# Learned estimates of DFT results for real and hypothetical materials (not calculations)

* Zn3As2N5 [Cmc21]: ML-DFT-r2SCAN B0 145 GPa
* PdSi [P213]: ML-DFT-r2SCAN bulk resistivity at room temperature 35.9 uOhm cm
* Co–Ta–B amorphous alloy (85 at.% Co, 12 at.% Ta and 3 at.% B): ML-DFT-r2SCAN (remark: a learned potential made the glass; the modulus is about 15% above a fully relaxed glass's) modulus of elasticity 165 GPa
* ML WS2 in contact with Nb(110): ML-r2SCAN+rVV10 Wad (unrelaxed) 1.78 J m-2
* (10-10)-oriented hexagonal FeMg4Sb surface [P6_3mc]: ML-DFT-r2SCAN E_ads of CH3 (r2SCAN) 0.29 eV
* orthorhombic ScMn5Al3B6 [Amm2]: ML-DFT-r2SCAN bulk resistivity at room temperature 52 uOhm cm
* film of YNi3 on GaN(0001): ML-DFT-r2SCAN specific interface energy γi 0.97 J m-2
* Cu [Pm-3n], dilute Mo solute: ML-DFT-r2SCAN solution energy E_sol (elemental solute reference) 1.93 eV
* orthorhombic Cu6AuBe2 [Immm]: ML-DFT-r2SCAN formation energy -0.03 eV/atom
* tetragonal V12MoRu3 [P4/mmm]: ML-DFT-r2SCAN formation energy -0.27 eV/atom
* (021)-oriented monoclinic Ba4Mg surface [C2/m]: ML-RPBE RPBE-calculated adsorption energy E_ads for CO -1.06 eV
* CaAs2O4 [P42/mbc], (210) surface: ML-r2SCAN+U E_surf 0.40 J m-2